Within ML-r2SCAN, La2GeIn2 (Immm) is found to have a phonon-limited resistivity at 300 K of 77 μΩ cm.
Y3Ti3Al5Fe5B2 (Pnma) was studied in ML-r2SCAN, where its phonon-limited resistivity at 300 K equals 160 μΩ cm.
Sc4Ga2Fe12Si3 (Pmc21) was studied in ML-PBEsol, where its phonon-limited resistivity at 300 K equals 118 μΩ cm.
Ti8Ta18Mn (Im-3m) was studied in ML-PBEsol, where its phonon-limited resistivity at 300 K equals 56 μΩ cm.